Pd₄ScAl₃ (R-3m); ML-r2SCAN meta-GGA; E_form: -0.9 eV atom⁻¹
SrPa₂O₆ (C2/m); ML-r2SCAN meta-GGA; E_form: -3.8 eV atom⁻¹
Y₁₁BeW₁₂O₄₈ (P1); ML-HSE06 hybrid DFT; E_form: -2.7 eV atom⁻¹
NaCo₂O₄ (P2₁/m); ML-r2SCAN+U; E_form: -1.3 eV atom⁻¹
Y2Co2Cu3Sn4 (P3m1); ML-r2SCAN meta-GGA; E_form: -0.3 eV atom⁻¹
Mn₅N₁₂ (R-3c); ML-r2SCAN+U; E_form: 0.0 eV atom⁻¹
YTh3Te2C4 (Cmm2); ML-r2SCAN meta-GGA; E_form: -0.8 eV atom⁻¹
NaRuSi (P4/nmm); ML-r2SCAN meta-GGA; E_form: -0.3 eV atom⁻¹
CaMgPd₆ (P4/mmm); ML-r2SCAN meta-GGA; E_form: -0.5 eV atom⁻¹
Sr₉Ca₄Pd₃N₂ (C2/m); ML-r2SCAN meta-GGA; E_form: -0.4 eV atom⁻¹
CaCoNi₂As₆ (I4/mmm); ML-r2SCAN meta-GGA; E_form: -0.4 eV atom⁻¹
Zn₄Ga₄AgAu₃ (P3); ML-r2SCAN meta-GGA; E_form: -0.1 eV atom⁻¹